ML estimates for materials that may not exist (not calculations):

Ca7CdCu2O10 (space group Immm) by ML-r²SCAN → net magnetization 0.001 T
ordered Cd0.5Zn0.5BAs2 (space group I-42m) by ML-r²SCAN+rVV10 → color coordinate L* 61.7
Na6OBr2Cl2 (space group C2/m) by ML-r²SCAN+rVV10 shifted to the HSE06 gap → direct-transition absorption coefficient α(589 nm) 0.0 per μm
Ag9Zn4 (space group P-43m) by ML-r²SCAN → Debye temp. 240 K